Calculated results with some random noise added

| Compound | Symmetry | System | Method | Remark | Result |
|---|---|---|---|---|---|
| h-BN | P63/mmc, No. 194 | C_N–B_N | approximate HSE06 hybrid DFT | B_N–C_N(+3) may not be converged | (3+/+) defect level above the top of the valence band 0.28 eV |
| monoclinic HfO2 | P21/c | vacancy of O next to a vacancy of O | approximate HSE06 hybrid DFT | - | association energy for V_O^+ + V_O^+ -> (V_O-V_O)^2+ (isolated defects minus complex) -0.29 eV |
| wurtzite AlN | P63mc, No. 186 | O_N–C_N | approximate HSE06 hybrid DFT | - | association energy for C_N^+ + O_N^+ -> (C_N-O_N)^2+ (isolated defects minus complex) -0.54 eV |
| α-quartz GeO2 | - | Ru_i diffusion, charge state +1, unpaired electrons: 3 | approximate HSE06 hybrid DFT | - | E_m along [0 0 1] 0.17 eV |
| monoclinic ZrO2 | P21/c, No. 14 | Sr_Zr–Nb_Zr | approximate HSE06 hybrid DFT | - | (-/2-) defect level above the top of the valence band 4.32 eV |
| fcc Ir | - | iridium-vacancy-assisted migration of iridium-site tantalum | approximate r2SCAN meta-GGA | - | migration barrier for 3D percolation 2.49 eV |
| cassiterite (SnO2) | - | F_O–Al_Sn | approximate HSE06 hybrid DFT | - | association energy for p-type limit, E_F = E_v (isolated defects minus complex) 0.07 eV |
| magnesium oxide (MgO) | Fm-3m, No. 225 | Sc_Mg–Al_Mg | approximate HSE06 hybrid DFT | - | association energy for Al_Mg^+ + Sc_Mg^0 -> (Al_Mg-Sc_Mg)^+ (isolated defects minus complex) 0.2 eV |
| Si2N2O | Cmc21, No. 36 | H_i–O_N | approximate HSE06 hybrid DFT | the host may rearrange around O_N–H_i(-2) | association energy for O_N^- + H_i^- -> (O_N-H_i)^2- (isolated defects minus complex) 0.23 eV |
| zinc-blende GaP | - | Pd_i diffusion, charge state 0 | approximate r2SCAN meta-GGA | - | migration barrier for 3D percolation 0.2 eV |
| C-type Y2O3 | - | Hf_Y–F_O | approximate HSE06 hybrid DFT | - | (0/-) defect level above the top of the valence band 5.36 eV |
| diamond cubic Si | Fd-3m | B on Si's site next to interstitial Mn | approximate HSE06 hybrid DFT | - | association energy for B_Si^- + Mn_i^+ -> (B_Si-Mn_i)^0 (isolated defects minus complex) 0.39 eV |
| InGaZnO4 | P2/m | Li on Zn's site next to Sn on Ga's site, an ordered alloy | approximate HSE06 hybrid DFT | - | association energy for Li_Zn^0 + Sn_Ga^+ -> (Li_Zn-Sn_Ga)^+ (isolated defects minus complex) -0.26 eV |
| β-Ga2O3 | C2/m | C on O's site next to F on O's site | approximate HSE06 hybrid DFT | C_O–F_O(+6) may not be converged; C_O(+5) may not be converged | association energy for C_O^5+ + F_O^+ -> (C_O-F_O)^6+ (isolated defects minus complex) -0.92 eV |
| sapphire (Al2O3) | - | Ge_Al–Ca_Al | approximate HSE06 hybrid DFT | - | (2+/+) defect level above the top of the valence band 0.43 eV |
| 4H-SiC | P63mc | Si on C's site next to interstitial N | approximate HSE06 hybrid DFT | Si_C–N_i can rearrange into a lower defect; N_i can rearrange into a lower defect | association energy for E_F = E_v + E_g/2 (isolated defects minus complex) 1.01 eV |
| HfZrO4 | Pc | N on O's site next to N on O's site, an ordered alloy | approximate HSE06 hybrid DFT | - | association energy for N_O^- + N_O^- -> (N_O-N_O)^2- (isolated defects minus complex) -0.48 eV |
| ZB GaAs | - | Ga_As–Be_Ga | approximate HSE06 hybrid DFT | - | association energy for Be_Ga^- + Ga_As^+ -> (Be_Ga-Ga_As)^0 (isolated defects minus complex) 0.65 eV |
| bixbyite In2O3 | - | Zn_In–Ge_In | approximate HSE06 hybrid DFT | - | association energy for neutral defects (isolated defects minus complex) 2.14 eV |
| alpha-quartz SiO2 | P3221 | S on O's site next to S on O's site | approximate HSE06 hybrid DFT | - | association energy for neutral defects (isolated defects minus complex) 0.12 eV |
| diamond (C) | - | V_C–Si_C | approximate HSE06 hybrid DFT | - | (-/2-) defect level below the bottom of the conduction band 3.25 eV |
| 2H-MoS2 | P63/mmc, No. 194 | V_Mo–V_Mo | approximate HSE06 hybrid DFT | v_Mo–v_Mo(-1) can rearrange into a lower defect; v_Mo–v_Mo can rearrange into a lower defect; the host may rearrange around v_Mo–v_Mo(-1) | association energy for V_Mo^- + V_Mo^0 -> (V_Mo-V_Mo)^- (isolated defects minus complex) 2.55 eV |
| rock-salt TaC | - | N_i diffusion | approximate r2SCAN meta-GGA | - | migration barrier for 3D percolation 0.9 eV |
| wurtzite GaN | P63mc | Ca on Ga's site next to interstitial Be | approximate HSE06 hybrid DFT | - | association energy for p-type limit, E_F = E_v (isolated defects minus complex) 0.89 eV |